ML-r2SCAN+U predicts that AlCrMo₂O₈ (P2/c, No. 13) has a C11 of 362 GPa.